Neural-network predictions for real and hypothetical materials (not simulated directly)

an ML model of a dielectric-dependent hybrid+SOC run on interface of PbGe0.75Zr0.25O3 with La0.5Bi0.5Al0.5Ga0.5O3 (substrate: SrTiO3(001)) (remark: this method failed a lab check) finished: valence band offset of the first layer with respect to the second layer = 0.42 eV
an ML model of a dielectric-dependent hybrid+SOC run on interface of β-Ga0.75Al1.25O3 with β-Ga0.5Al1.5O3 (substrate: β-Al0.75Ga1.25O3(010)) (remark: this method failed a lab check) finished: valence band offset of the first layer with respect to the second layer = 0.07 eV
an ML model of a dielectric-dependent hybrid+SOC run on interface of PbZrO3 with LaLu0.5Sc0.5O3 (substrate: LaAlO3(001)) (remark: this method failed a lab check) finished: valence band offset of the first layer with respect to the second layer = 0.51 eV
an ML model of a dielectric-dependent hybrid+SOC run on interface of Ba0.5Pb0.5Hf0.5Ti0.5O3 with BiInO3 (substrate: SrTiO3(001)) (remark: this method failed a lab check) finished: valence band offset of the first layer with respect to the second layer = -0.18 eV
an ML model of a dielectric-dependent hybrid+SOC run on PbZr0.25Ti0.75O3/Ba0.5Sr0.5Zr0.75Sn0.25O3 on SrHf0.75Ti0.25O3(001) (remark: this method failed a lab check) finished: valence band offset of the first layer with respect to the second layer = 1.48 eV
an ML model of a dielectric-dependent hybrid+SOC run on SrTiO3/K0.5Na0.5Ta0.5Nb0.5O3 on PrScO3(001) (remark: this method failed a lab check) finished: valence band offset of the first layer with respect to the second layer = 0.26 eV
an ML model of a dielectric-dependent hybrid+SOC run on PbTiO3/CaZrO3 on LaScO3(001) (remark: this method failed a lab check) finished: valence band offset of the first layer with respect to the second layer = 1.54 eV
an ML model of a dielectric-dependent hybrid+SOC run on interface of SrHfO3 with PbZrO3 (substrate: BiInO3(001)) (remark: this method failed a lab check) finished: valence band offset of the first layer with respect to the second layer = -1.23 eV